Learned estimates of DFT results for materials that may not exist

[ML-r²SCAN+rVV10] Tl(0001) on BN(0001) (layered boron nitride structure) (remark: this method failed a lab check): work of separation = 0.34 J/m²
[ML-r²SCAN+rVV10] Re (0001)/bismite-type Bi2O3 (−101) stack (remark: this method failed a lab check): work of separation = 1.43 J/m²
[ML-r²SCAN+rVV10] CuPd (110)/fluorite-type CoSi2 (110) stack (remark: this method failed a lab check): work of separation = 3.79 J/m²
[ML-r²SCAN+rVV10] Mg(0001) on YVO4(110) (zircon structure) (remark: this method failed a lab check): work of separation = 0.91 J/m²
[ML-r²SCAN+rVV10] Pt3Sn(111) on SiC(10−10) (4H structure) (remark: this method failed a lab check): work of separation = 3.24 J/m²
[ML-r²SCAN+rVV10] Ca (001)/TaN (110) (rock salt type) stack (remark: this method failed a lab check): work of separation = 2.53 J/m²
[ML-r²SCAN+rVV10] RuAl (110)/TaN (11−20) (ε-TaN type) stack (remark: this method failed a lab check): work of separation = 2.90 J/m²
[ML-r²SCAN+rVV10] TiN (001)/TiSi2 (001) (C54 type) stack (remark: this method failed a lab check): work of separation = 1.91 J/m²
[ML-r²SCAN+rVV10] CuZn (110)/sinoite-type Si2N2O (010) stack (remark: this method failed a lab check): work of separation = 1.70 J/m²
[ML-r²SCAN+rVV10] Zn (0001)/orthorhombic perovskite-type CaTiO3 (001) stack (remark: this method failed a lab check): work of separation = 0.65 J/m²
[ML-r²SCAN+rVV10] Ni(111) on Al-ended Ti3AlC2(0001) (312 MAX structure) (remark: this method failed a lab check): work of separation = 4.25 J/m²
[ML-r²SCAN+rVV10] Cu (001)/spinel-type MgAl2O4 (001) stack (remark: this method failed a lab check): work of separation = 0.80 J/m²
[ML-r²SCAN+rVV10] Y(0001) on Y-ended YB2(11−21) (aluminium diboride structure) (remark: this method failed a lab check): work of separation = 2.22 J/m²
[ML-r²SCAN+rVV10] Zn (0001)/rutile-type RuO2 (100) stack (remark: this method failed a lab check): work of separation = 1.42 J/m²
[ML-r²SCAN+rVV10] Sc(0001) on SiO2(111) (α-cristobalite structure) (remark: this method failed a lab check): work of separation = 2.14 J/m²
[ML-r²SCAN+rVV10] Os(0001) on NaF(001) (rock salt structure) (remark: this method failed a lab check): work of separation = 0.42 J/m²